{"formula": "La(H2PO2)3·H2O (01-1) surface", "sg": "P-1, no. 2", "case": "from the bulk band edges", "xc": "ML-HSE06", "valence band maximum below the vacuum level [eV]": 8.24}
{"formula": "HfTi2InAg3O9 (110) surface", "sg": "C2/c, no. 15", "case": "from the bulk band edges", "xc": "ML-r2SCAN", "valence band maximum below the vacuum level [eV]": 5.85}
{"formula": "zinc germanium arsenide (101) surface", "sg": "I-42d, no. 122", "case": "from the bulk band edges", "xc": "ML-HSE06", "valence band maximum below the vacuum level [eV]": 4.76}
{"formula": "Mg2O2(TeO3)", "sg": "P21/c, no. 14", "case": "(100) slab, from the bulk band edges", "xc": "ML-r2SCAN+U", "valence band maximum below the vacuum level [eV]": 7.02}
{"formula": "Tl3AsO4", "sg": "P63", "case": "(11-20) surface, from the bulk band edges", "xc": "ML-HSE06", "valence band maximum below the vacuum level [eV]": 5.81}
{"formula": "Y2GeTe4 (20-1) surface", "sg": "C2/m, no. 12", "case": "from the bulk band edges", "xc": "ML-HSE06", "valence band maximum below the vacuum level [eV]": 5.13}
{"formula": "rubidium hexabromostannate (331) surface", "sg": "Fm-3m, no. 225", "case": "from the bulk band edges", "xc": "ML-r2SCAN+rVV10", "valence band maximum below the vacuum level [eV]": 6.87}
{"formula": "Rb3Cd2MnF9 (0001) surface", "sg": "P-3m1, no. 164", "case": "from the bulk band edges", "xc": "ML-HSE06", "valence band maximum below the vacuum level [eV]": 5.33}
{"formula": "Ca3Ga2As4 (11-1) surface", "sg": "C2/c, no. 15", "case": "from the bulk band edges", "xc": "ML-r2SCAN", "valence band maximum below the vacuum level [eV]": 3.68}
{"formula": "Ni3(AsO4)2", "sg": "P21/c", "case": "(001) surface, from the bulk band edges", "xc": "ML-HSE06", "valence band maximum below the vacuum level [eV]": 7.36}
{"formula": "K2BeZn13PtS16", "sg": "P-1", "case": "(001) surface, from the bulk band edges", "xc": "ML-HSE06", "valence band maximum below the vacuum level [eV]": 4.16}
{"formula": "Sr2Zn2OS2F2 (101) surface", "sg": "I4/mmm, no. 139", "case": "from the bulk band edges", "xc": "ML-HSE06", "valence band maximum below the vacuum level [eV]": 5.18}
{"formula": "V4SiSe4S4", "sg": "F-43m", "case": "(100) surface, from the bulk band edges", "xc": "ML-r2SCAN+rVV10", "valence band maximum below the vacuum level [eV]": 5.34}
{"formula": "NiSc7Br12 (11-20) surface", "sg": "R-3, no. 148", "case": "from the bulk band edges", "xc": "ML-r2SCAN+rVV10", "valence band maximum below the vacuum level [eV]": 3.97}
{"formula": "Ag2HgGeS4 (010) surface", "sg": "Pmn21, no. 31", "case": "from the bulk band edges", "xc": "ML-r2SCAN", "valence band maximum below the vacuum level [eV]": 5.62}
{"formula": "CsSmO2 (10-14) surface", "sg": "R-3m, no. 166", "case": "from the bulk band edges", "xc": "ML-r2SCAN+rVV10", "remark": "4f levels left out", "valence band maximum below the vacuum level [eV]": 3.68}
{"formula": "Ac2PaPuN6 (011) surface", "sg": "P21/c, no. 14", "case": "from the bulk band edges", "xc": "ML-HSE06", "valence band maximum below the vacuum level [eV]": 3.63}
{"formula": "W2Mn(SO4)2 (001) surface", "sg": "P-1, no. 2", "case": "from the bulk band edges", "xc": "ML-HSE06", "valence band maximum below the vacuum level [eV]": 6.61}
{"formula": "Cu2HgTiSe4 (100) surface", "sg": "I-42m, no. 121", "case": "from the bulk band edges", "xc": "ML-HSE06", "valence band maximum below the vacuum level [eV]": 5.86}
{"formula": "Cs2WO4", "sg": "C2/m", "case": "(20-1) surface, from the bulk band edges", "xc": "ML-HSE06", "valence band maximum below the vacuum level [eV]": 6.23}
{"formula": "ZnCN2", "sg": "P63/mmc", "case": "(20-21) surface, from the bulk band edges", "xc": "ML-HSE06", "valence band maximum below the vacuum level [eV]": 6.50}
{"formula": "SrBaCdSbAs (100) surface", "sg": "Cmc21, no. 36", "case": "from the bulk band edges", "xc": "ML-HSE06", "valence band maximum below the vacuum level [eV]": 3.70}
{"formula": "DyRuSbO6 (10-12) surface", "sg": "P-31c, no. 163", "case": "from the bulk band edges", "xc": "ML-r2SCAN", "remark": "4f levels left out", "valence band maximum below the vacuum level [eV]": 5.55}
{"formula": "AgMgPO4", "sg": "Pnma", "case": "(100) surface, from the bulk band edges", "xc": "ML-r2SCAN", "valence band maximum below the vacuum level [eV]": 5.37}